C₁₁H₆AgNO₄ (P1̄, #2); ML-r2SCAN+rVV10; valence-band hole effective mass 8.1 m₀